Surrogate-model predictions

crystal	method	remark	W_sep [J/m^2]
hexagonal Ti (10-10)/orthorhombic IrGe (001) interface	surrogate r²SCAN+rVV10	-	4.6
tetragonal Ta2B (001)/orthorhombic perovskite SrNbO3 (010) interface	surrogate r²SCAN+rVV10	-	4.01
cubic Ni3Ge (100)/orthorhombic HfSi (110) interface	surrogate r²SCAN+rVV10	-	4.55
cubic LaSn3 (110)/C15 PrPt2 (111) interface	surrogate r²SCAN+rVV10	-	2.67
tetragonal TaO2 (110)/hexagonal Ho (10-11) interface	surrogate r²SCAN+rVV10	-	3.28
face-centered cubic Ag (110)/tetragonal Ti4O5 (100) interface	surrogate r²SCAN+rVV10	-	1.52
cubic Nb3Pt (110)/half-Heusler NbFeSb (110) interface	surrogate r²SCAN+rVV10	this method failed a lab check: work of separation	3.68
NaCl-type InTe (100)/cubic Cu3Au (100) interface	surrogate r²SCAN+rVV10	-	1.55
fcc Cu (100)/wurtzite-stannite Cu2HgSiS4 (010) interface	surrogate r²SCAN+rVV10	this method failed a lab check: work of separation	1.2
tetragonal CuAu (110)/tetragonal YPO4 (100) interface	surrogate r²SCAN+rVV10	this method failed a lab check: work of separation	0.72
hexagonal Ti2InN (0001)/body-centered cubic K (110) interface	surrogate r²SCAN+rVV10	-	0.99
hexagonal Co (0001)/tetragonal W2B (211) interface	surrogate r²SCAN+rVV10	-	5.13
orthorhombic WTe2 (001)/orthorhombic MgGeN2 (100) interface	surrogate r²SCAN+rVV10	this method failed a lab check: work of separation	0.48
hexagonal Hf3Al3C5 (0001)/tetragonal Zr3Te (101) interface	surrogate r²SCAN+rVV10	-	2.57
tetragonal Nb5Si3 (110)/tetragonal Li2CN2 (101) interface	surrogate r²SCAN+rVV10	this method failed a lab check: work of separation	1.28
cubic ZrRu (100)/orthorhombic PdSe2 (001) interface	surrogate r²SCAN+rVV10	this method failed a lab check: work of separation	3.25
cubic SnF3 (110)/cubic CdS (110) interface	surrogate r²SCAN+rVV10	-	0.34
CrB-type NiB (110)/cubic LaPd3 (111) interface	surrogate r²SCAN+rVV10	-	2.82
tetragonal FeNi (001)/CrSi2-type TaGe2 (0001) interface	surrogate r²SCAN+rVV10	-	3.9
tetragonal ScPO4 (110)/cubic ZnSe2 (100) interface	surrogate r²SCAN+rVV10	-	0.26
P63/mmc Zr(0001) on Fm-3m Li2Se(110)	surrogate r²SCAN+rVV10	this method failed a lab check: work of separation	1.21
Pmmn RuB2(110) on I4/mcm Cr5B3(001)	surrogate r²SCAN+rVV10	-	5.51
orthorhombic Pt3Ge2 (101)/cubic LaNi2 (100) interface	surrogate r²SCAN+rVV10	-	2.84
face-centered cubic Ag (111)/cubic ScNiBi (110) interface	surrogate r²SCAN+rVV10	this method failed a lab check: work of separation	1.72
B-terminated aluminium diboride-structured ScB2 (11−21) with a Ba (110) overlayer	surrogate r²SCAN+rVV10	this method has passed no lab check, and failed one on pairs that react	2.31
tetragonal AlInAs2 (100) [zincblende (110)]/cubic Xe (111) interface	surrogate r²SCAN+rVV10	-	0.17
hexagonal Sm (0001)/hexagonal Nb4AlC3 (0001) interface	surrogate r²SCAN+rVV10	-	3.24
B-terminated aluminium diboride-structured TiB2 (0001) with a Ni (111) overlayer	surrogate r²SCAN+rVV10	this method has passed no lab check, and failed one on pairs that react	5.3
Cmcm SrSn(010) on P3121 BeF2(10-10)	surrogate r²SCAN+rVV10	this method failed a lab check: work of separation	1.09
tetragonal InGaSb2 (001) [zincblende (100)]/cubic PbTe (100) interface	surrogate r²SCAN+rVV10	-	0.68
monoclinic Pt3Si (10-1)/hexagonal WS2 (0001) interface	surrogate r²SCAN+rVV10	this method failed a lab check: work of separation	0.59
tetragonal BaTe2 (101)/cubic AgCl (100) interface	surrogate r²SCAN+rVV10	-	0.76